Machine-learning estimates (not simulated directly).

When a-AsTeSe (atomic ratio As:Te:Se = 33:38:29) is calculated with ML-r²SCAN+rVV10 (remark: a learned potential made the glass), the ρ is 5.03 g/cm³.